Estimates, from a fitted model

For each compound: ML-estimated band gap [eV]; ML-estimated bulk modulus [GPa]; ML-estimated nanoindentation hardness [gigapascals]; ML-estimated atomic volume Ω [Å³]
K4EuP1.84Ta0.16S8 = 2.37, 22.1, 1.42, 26.7
SmCrS2O7 = 3.19, 54, 5.0, 13.13
In2HgO4 = 2.37, 155, 5.7, 13.67
KCeS$_3$ = 2.24, 38.9, 2.20, 26.8
Li$_2$Sc$_2$AlBiS$_7$ = 1.89, 59, 2.97, 20.1
NaCe0.7Pr0.3MgWO6 = 2.41, 130, 7.9, 11.95
CuAl0.9Ga0.1GeTe4 [I-4] = 0.78, 36.1, 2.47, 28.6
Dy4Ti(SO)4 [C2/m] = 0.92, 101, 5.8, 17.35
BaIn4O7 [Pmn21] = 3.05, 141, 6.6, 13.81
Yb$_8$GeH$_{20}$S$_2$Br$_4$ = 1.77, 33.2, 2.85, 13.73
CsZn₀.₈₅Cd₀.₁₅Sb [P6₃/mmc] = 0.98, 24.8, 1.80, 36.1
Cs2Ba2I3Cl3 = 5.84, 17.9, 0.442, 40.9
Fe$_2$Sb$_2$S$_5$ = 0.77, 44.4, 1.78, 20.1
KSbTe$_2$ = 0.50, 24.1, 0.74, 35.5
AgSbBaSe$_3$ = 1.57, 32.3, 1.32, 28.3
Li$_4$Tb$_2$Hf$_2$Mo$_2$O$_{15}$ = 2.94, 116, 6.7, 11.69
GdSm$_2$BiO$_6$ = 3.22, 122, 6.0, 15.33
MgH4C4I2N2 = 2.91, 11.1, 1.81, 16.58
PdSb$_4$S$_4$O$_{12}$ = 2.34, 25.8, 3.01, 16.35
ZnW$_{0.76}$Mo$_{0.24}$O$_4$ [#13] = 3.36, 160, 6.8, 11.13
Cd$_2$PO$_4$F = 4.67, 92, 3.65, 12.59
PbS$_{0.4}$Se$_{0.6}$ = 0.27, 52, 0.61, 27.7
AgGaGe$_5$S$_{0.6}$Se$_{11.4}$ = 1.85, 30.9, 2.50, 26.1
K2CuBr4 [P4/mmm] = 1.66, 14.6, 0.68, 31.8